Surrogate-model predictions

Task: estimate the ML-estimated r2SCAN+rVV10 result for Pnma SrNbO3(101) on Fm-3m CaSe(100) (remark: this method failed a lab check: work of separation).
Answer: interface separation energy 1.47 J/m²

Q: What does ML-estimated r2SCAN+rVV10 give for a cubic TaN (100)/rhombohedral LiRhO2 (0001) stack (remark: this method failed a lab check: work of separation)?
A: The interface separation energy is 0.88 J/m².

Q: What does ML-estimated r2SCAN+rVV10 give for the interface between Cr (110) and Ti-terminated Ti2SnC (0001) (remark: this method has passed no lab check, and failed one on pairs that react)?
A: The work of interfacial separation per unit area is 4.47 J/m².

Task: estimate the ML-estimated r2SCAN+rVV10 result for a cubic PdCu3 (111)/antifluorite Na2O (111) stack (remark: this method failed a lab check: work of separation).
Answer: interface separation energy 0.64 J/m²

Q: What does ML-estimated r2SCAN+rVV10 give for Pm-3m YbIn(100) on Im-3m Fe(100)?
A: The interface separation energy is 2.39 J/m².

Task: estimate the ML-estimated r2SCAN+rVV10 result for a cubic LaMg2 (100)/hexagonal PdTe (10-11) stack.
Answer: interface separation energy 2.62 J/m²

Q: What does ML-estimated r2SCAN+rVV10 give for P-6m2 MoC(10-11) on Fm-3m HgF2(110) (remark: this method failed a lab check: work of separation)?
A: The interface separation energy is 2.91 J/m².

Task: estimate the ML-estimated r2SCAN+rVV10 result for P63/mmc Ti2GaC(0001) on R-3c LaAlO3(10-11) (remark: this method failed a lab check: work of separation).
Answer: interface separation energy 2.26 J/m²

Q: What does ML-estimated r2SCAN+rVV10 give for a fcc Ag (100)/hexagonal Y5Ge3 (0001) stack?
A: The interface separation energy is 2.14 J/m².

Task: estimate the ML-estimated r2SCAN+rVV10 result for a fcc Al (100)/perovskite PrScO3 (001) stack (remark: this method failed a lab check: work of separation).
Answer: interface separation energy 1.48 J/m²

Q: What does ML-estimated r2SCAN+rVV10 give for a cubic Nb3Pt (110)/tetragonal CdZnTe2 (100) [zincblende (110)] stack (remark: this method failed a lab check: work of separation)?
A: The interface separation energy is 2.23 J/m².

Task: estimate the ML-estimated r2SCAN+rVV10 result for a hexagonal C (0001)/trigonal CaZn2As2 (0001) stack (remark: this method failed a lab check: work of separation).
Answer: interface separation energy 0.35 J/m²

Q: What does ML-estimated r2SCAN+rVV10 give for a marcasite-type NiSb2 (010)/scheelite CaWO4 (001) stack (remark: this method failed a lab check: work of separation)?
A: The interface separation energy is 0.32 J/m².

Q: What does ML-estimated r2SCAN+rVV10 give for F-43m InP(111)B on Fm-3m BaF2(111)?
A: The interface separation energy is 0.4 J/m².

Task: estimate the ML-estimated r2SCAN+rVV10 result for a tetragonal CuAu (110)/orthorhombic ZnGeN2 (100) stack (remark: this method failed a lab check: work of separation).
Answer: interface separation energy 1.96 J/m²

Q: What does ML-estimated r2SCAN+rVV10 give for a cubic CsAu (100)/rhombohedral GeTe (11-20) stack?
A: The interface separation energy is 0.8 J/m².

Q: What does ML-estimated r2SCAN+rVV10 give for an orthorhombic TlI (010)/monoclinic ZnSiO3 (100) stack?
A: The interface separation energy is 1.02 J/m².

Q: What does ML-estimated r2SCAN+rVV10 give for the interface between Sn (100) and OsO2 (110) (remark: this method has passed no lab check, and failed one on pairs that react)?
A: The work of interfacial separation per unit area is 1.79 J/m².

Q: What does ML-estimated r2SCAN+rVV10 give for I41md TaP(101) on R-3m YOF(0001) (remark: this method failed a lab check: work of separation)?
A: The interface separation energy is 0.68 J/m².

Task: estimate the ML-estimated r2SCAN+rVV10 result for a rutile RuO2 (110)/tetragonal NbTe4 (100) stack.
Answer: interface separation energy 0.81 J/m²

Task: estimate the ML-estimated r2SCAN+rVV10 result for a fcc Cu (100)/tetragonal TlInSe2 (100) stack (remark: this method failed a lab check: work of separation).
Answer: interface separation energy 1.15 J/m²

Task: estimate the ML-estimated r2SCAN+rVV10 result for R-3m NaHF2(01-12) on Pnnm FeP2(001).
Answer: interface separation energy 0.72 J/m²

Task: estimate the ML-estimated r2SCAN+rVV10 result for an orthorhombic TiSi (210)/cubic BAs (110) stack (remark: this method failed a lab check: work of separation).
Answer: interface separation energy 1.93 J/m²

Task: estimate the ML-estimated r2SCAN+rVV10 result for a L12 VRh3 (100)/cubic Ir (110) stack.
Answer: interface separation energy 6.26 J/m²